{"formula": "RhV₃Hf₂", "sg": "#166", "case": "(0001) facet", "xc": "ML-DFT (r2SCAN)", "work function [eV]": 3.27}
{"formula": "c-BN(001) contacted by WB₂", "xc": "ML-DFT (r2SCAN)", "interface energy [J/m²]": 4.51}
{"formula": "amorphous Ge₀.₈C₀.₂O₁.₉/AlGaAs₂ stack", "xc": "ML-r2SCAN with hybrid band edges", "remark": "a learned potential made the glass; this method failed a lab check", "electron barrier [eV]": 0.49}
{"formula": "Mg5Zr3Zn6Ga3Ir5", "sg": "P2", "xc": "ML-DFT (r2SCAN)", "bulk modulus [GPa]": 127}
{"formula": "MgSe", "sg": "Fm-3m", "case": "Se migration by the interstitial mechanism, path: the easiest", "xc": "ML-HSE06 on a learned potential's paths", "migration barrier [eV]": 0.19}
{"formula": "Al₀.₈₇₅In₀.₁₂₅N/In₀.₂₅Al₀.₅₆₂₅Ga₀.₁₈₇₅N interface, coherently strained to (101̄0)-oriented Al₀.₀₆₂₅Ga₀.₉₃₇₅N", "xc": "ML-HSE06+SOC", "remark": "this method failed a lab check", "electron barrier from the first layer into the second [eV]": -0.63}
{"formula": "SrO₂", "sg": "#187", "xc": "ML-r2SCAN+rVV10", "mean linear thermal expansion at 300 K [ppm/K]": 16.6}
{"formula": "C₁₂H₁₂F₆Co₂O₄Si", "sg": "#14", "xc": "ML-r2SCAN+rVV10", "predicted band gap [eV]": 2.04}
{"formula": "Yb₄OF₆", "sg": "#137", "xc": "ML-hybrid DFT (HSE06)", "predicted band gap [eV]": 1.72}
{"formula": "RhTiSb", "sg": "#62", "xc": "ML-DFT (r2SCAN)", "plasma frequency [eV]": 0.93}
{"formula": "PbHf0.25Sn0.75O3/SrZr0.75Sn0.25O3 on SrTiO3(001)", "xc": "an ML model of a dielectric-dependent hybrid+SOC", "remark": "this method failed a lab check", "hole barrier from the first layer into the second [eV]": 1.14}
{"formula": "Ge(001) contacted by Ti₃Au", "xc": "ML-r2SCAN with HSE06 band edges", "remark": "this method failed a lab check", "electron barrier [eV]": 0.45}
{"formula": "Zr₃YN₄", "sg": "#166", "xc": "ML-DFT (r2SCAN)", "predicted band gap [eV]": 0.00}
{"formula": "c-BN(110) contacted by ScB₂", "xc": "ML-r2SCAN with HSE06 band edges", "remark": "this method failed a lab check", "electron barrier [eV]": 3.00}
{"formula": "Ca₂SrP₂", "sg": "#164", "case": "(011̄3) facet, from the bulk band edges", "xc": "ML-DFT (r2SCAN)", "ionization energy [eV]": 3.58}
{"formula": "NaZnP", "sg": "P4/nmm", "case": "Zn on Na's site, in the growth that favours it most", "xc": "ML-r2SCAN with HSE06 band edges", "remark": "further charges may be stable", "formation energy with Fermi level in mid gap [eV]": 1.53}
{"formula": "6H-SiC(0001̄) contacted by IrSi", "xc": "ML-r2SCAN with HSE06 band edges", "remark": "this method failed a lab check", "electron barrier [eV]": 1.35}
{"formula": "UCs₂Te₄", "sg": "#15", "case": "nitrogen incorporated on the tellurium sublattice", "xc": "ML-r2SCAN+rVV10 with HSE06 band edges", "remark": "further charges may be stable", "transition level above valence band (0/-1) [eV]": 0.47}
{"formula": "a-Al₀.₄Ga₀.₃₃Ta₀.₂₇Ox", "xc": "ML-r2SCAN+rVV10", "remark": "a learned potential made the glass", "density [g/cm³]": 5.44}
{"formula": "film of orthorhombic MgGeN₂(010) on tetragonal AlInP₂(100) [zincblende (110)]", "xc": "ML-r2SCAN+rVV10 with HSE06 band edges", "valence offset (film less substrate) [eV]": -1.48}
{"formula": "a-Ge–Se–S (29 at.% Ge, 63 at.% Se and 8 at.% S)", "xc": "ML-r2SCAN+rVV10", "remark": "a learned potential made the glass", "density [g/cm³]": 3.95}
{"formula": "rhombohedral PdCoO₂(0001) on top of cubic C(111), fit 2", "xc": "ML-r2SCAN+rVV10", "remark": "this method failed a lab check", "work of separation [J/m²]": 5.64}
{"formula": "Cu", "sg": "Fm-3m", "case": "dilute In solute", "xc": "ML-DFT (r2SCAN)", "heat of solution from its element [eV]": 0.38}
{"formula": "NpSiSe3", "sg": "P-31m", "case": "neutral Se vacancy, Se-rich", "xc": "ML-r2SCAN+rVV10", "formation energy [eV]": 3.04}